Rough figures, taken from calculations and perturbed at random.

In the case of 1L-WSi2N4 on an Ir(111) electrode, the ideal work of separation (unrelaxed) from approximate r2SCAN+rVV10 is about 0.86 J/m2.
Note that the approximate r2SCAN+rVV10 ideal work of separation (unrelaxed) for monolayer WSSe (S side down) on CoSi2(111) is 0.46 J/m2.
The work of separation W_sep without relaxation that approximate r2SCAN assigns to a crystalline W3HfN4 gate electrode on a-HfO2, interfacial oxygen 2 nm⁻² (remark: a learned potential made the glass) is 4.62 J/m2.
Result for largely disordered Y3Mo on amorphous HfSiO4 with 4.5 O/nm² between them (remark: a learned potential made the glass), approximate r2SCAN level, work of separation W_sep without relaxation: about 2.9 J/m2.
We consider Ni3Fe on amorphous Al2O3 (remark: a learned potential made the glass), for which the approximate r2SCAN work of separation W_sep without relaxation is about 1.60 J/m2.
In the approximate r2SCAN description of a Zr3Ni gate electrode on a-HfO2 (remark: a learned potential made the glass), the work of separation W_sep without relaxation is 3.24 J/m2.
For a system consisting of an AlTl gate electrode on a-SiO2 (remark: a learned potential made the glass), the approximate r2SCAN work of separation W_sep without relaxation is about 0.5 J/m2.
